According to ML-r²SCAN+U, Ba4Mn4TeO3(PO4)(P2O7)3 (P1) has a modulus of rigidity (G) of 27 GPa.